Predictions of a model fitted to DFT for materials that may not exist (not first-principles results)

With ML-r²SCAN+rVV10, we obtain for Ge3Sb25Te72 glass (remark: a learned potential made the glass) a Young modulus of 20.9 GPa.
Calculations on amorphous Si93Al7 at 2.429 g/cm³ with ML-r²SCAN+rVV10 (remark: a learned potential made the glass) yield a Young modulus of 121 GPa.
With ML-r²SCAN+rVV10, we obtain for Ga0.98Si0.02O1.51 glass (remark: a learned potential made the glass) a Young modulus of 116 GPa.
Calculations on amorphous In36Ga28Ge20Mg16 oxide with ML-r²SCAN+rVV10 (remark: a learned potential made the glass) yield a Young modulus of 104 GPa.
With ML-r²SCAN+rVV10, we obtain for In0.73Sn0.16Sr0.07Ga0.04O1.545 glass (remark: a learned potential made the glass) a Young modulus of 106 GPa.
With ML-r²SCAN+rVV10, we obtain for C76H16Zr8 glass (2.085 g/cm3) (remark: a learned potential made the glass) a Young modulus of 188 GPa.
Calculations on amorphous Au80Ge20 oxide with ML-r²SCAN+rVV10 (remark: a learned potential made the glass) yield a Young modulus of 53 GPa.
Calculations on amorphous Fe76B20Ta4 with ML-r²SCAN (remark: a learned potential made the glass; the modulus is about 15% above a fully relaxed glass's) yield a Young modulus of 175 GPa.
Calculations on Si–C–N–H glass (11 at.% Si, 61 at.% C, 6 at.% N and 22 at.% H, 2.327 g/cm3) with ML-r²SCAN+rVV10 (remark: a learned potential made the glass) yield a Young modulus of 200 GPa.
With ML-r²SCAN+rVV10, we obtain for amorphous Hf81Lu14Nb5 oxynitride with 50% N (remark: a learned potential made the glass) a Young modulus of 158 GPa.
Calculations on Ge15Hf32Se53 glass with ML-r²SCAN+rVV10 (remark: a learned potential made the glass) yield a Young modulus of 53 GPa.
With ML-r²SCAN+rVV10, we obtain for SiNbOxNy glass (Si:Nb = 86:14, O:N = 31:69) (remark: a learned potential made the glass) a Young modulus of 182 GPa.